Within ML-r2SCAN, crystalline NbTa in contact with zirconia (remark: a learned potential made the glass) is found to have a work of adhesion W_ad for rigid separation of 3.52 J/m2.
Within ML-r2SCAN, a-La16.6Si14.6Al8.3O48.4N12.1 (remark: a learned potential made the glass) is found to have a predicted band gap including tail states of 3.35 eV.
Within ML-r2SCAN+rVV10, a neutral Te vacancy in Nb2VTe4 in C2/m (Te-rich) is found to have a formation enthalpy of 3.35 eV.
Within ML-r2SCAN, Ti3Zn2Rh in P4/mmm is found to have a plasma frequency of 3.05 eV.